Estimated by a model fitted to DFT

* TiSi$_{2}$(001) (Fddd) on top of orthorhombic LaFeO$_{3}$(110): ML-predicted r2SCAN+rVV10 (remark: this method failed a lab check: work of separation) work of separation per unit area 1.4 J m⁻²
* orthorhombic Nb$_{3}$B$_{4}$(001) on top of rhombohedral CaPdF$_{6}$(11$\bar{2}$0): ML-predicted r2SCAN+rVV10 (remark: this method failed a lab check: work of separation) work of separation per unit area 5 J m⁻²
* tetragonal WSi$_{2}$(101) on top of fcc Cu(110): ML-predicted r2SCAN+rVV10 work of separation per unit area 3.2 J m⁻²
* rutile-type RuO$_{2}$(100) on top of cubic YIr$_{2}$(110): ML-predicted r2SCAN+rVV10 work of separation per unit area 3.3 J m⁻²
* cubic TiIr$_{3}$(110) on top of bcc Cr(100): ML-predicted r2SCAN+rVV10 work of separation per unit area 5 J m⁻²
* β-Ta$_{2}$N(10$\bar{1}$0) on top of cubic BeS(110): ML-predicted r2SCAN+rVV10 (remark: this method failed a lab check: work of separation) work of separation per unit area 1.9 J m⁻²
* rhombohedral CaCN$_{2}$(11$\bar{2}$0) on top of orthorhombic InOF(011): ML-predicted r2SCAN+rVV10 work of separation per unit area 1.3 J m⁻²
* rhombohedral ZrCl$_{2}$(0001) on top of monoclinic Pb$_{2}$O$_{3}$(10$\bar{1}$): ML-predicted r2SCAN+rVV10 work of separation per unit area 0.3 J m⁻²
* orthorhombic Nb$_{3}$B$_{4}$(101) on top of hexagonal Mg(10$\bar{1}$0): ML-predicted r2SCAN+rVV10 work of separation per unit area 3 J m⁻²
* I41md NbAs(103) on R-3m KErS2(0001): ML-predicted r2SCAN+rVV10 (remark: this method failed a lab check: work of separation) work of separation per unit area 0.3 J m⁻²
* Pmmn Cu3Ge(001) on Pm-3m YPd3(111): ML-predicted r2SCAN+rVV10 work of separation per unit area 2.8 J m⁻²
* Fm-3m Au(110) on Fm-3m CoSi2(111): ML-predicted r2SCAN+rVV10 work of separation per unit area 2.4 J m⁻²